Machine-learning estimates, not calculations

surrogate HSE06 gives Be_Hf-O_i in m-HfO2 an association energy (Be_Hf′′ + O_i′′ ⇌ (Be_Hf-O_i)′′′′, isolated defects minus complex) of -0.3 eV.
ML-predicted HSE06 gives B_C-N_i in 4H-SiC an association energy (B_C× + N_i•• ⇌ (B_C-N_i)••, isolated defects minus complex) of 3.44 eV.